# Neural-network predictions for possibly hypothetical materials (not calculations)

When P63/mcm Ti5Si3(10-10) on Cmc21 Bi2SiO5(100) is calculated with ML-r²SCAN+rVV10 with HSE06 band edges (remark: this method failed a lab check), the n-type Schottky barrier height is 1.2 eV.